These calculated values have been blurred a little, so none is exact

{"compound": "Si", "system": "Co interstitial complexed with a substitutional B dopant", "method": "approximate HSE06", "E_bind for neutral defects (> 0 is attractive) [eV]": 1.66}